Machine-learning estimates, not calculations

When the Al3Sc(111)/SrMoO4(001) (scheelite structure) interface is calculated with surrogate r2SCAN+rVV10 (remark: this method failed a lab check: a work of adhesion's change between two substrates), the W_sep is 0.9 J/m^2.
When a TiSi2(021) [Cmcm]/Ni2Ge(001) junction is calculated with surrogate r2SCAN+rVV10, the W_sep is 3.85 J/m^2.
We ran surrogate r2SCAN+rVV10 on a ScNi2(110)/SiGe(110) junction (remark: this method failed a lab check: work of separation) and found that its W_sep is 3.62 J/m^2.
When a TiSi2(001) [Cmcm]/SrCN2(11-20) junction is calculated with surrogate r2SCAN+rVV10 (remark: this method failed a lab check: work of separation), the W_sep is 0.9 J/m^2.
We ran surrogate r2SCAN+rVV10 on a Ti(0001)/Pd3B(001) junction and found that its W_sep is 4.5 J/m^2.
We ran surrogate r2SCAN+rVV10 on P63/mmc Hf(10-10) on P21/c TaON(100) (remark: this method failed a lab check: work of separation) and found that its W_sep is 3.15 J/m^2.
We ran surrogate r2SCAN+rVV10 on a FeCo(110)/Re(10-10) junction and found that its W_sep is 4.72 J/m^2.
When an YRh2(111)/NdGaO3(110) junction is calculated with surrogate r2SCAN+rVV10 (remark: this method failed a lab check: work of separation), the W_sep is 2.56 J/m^2.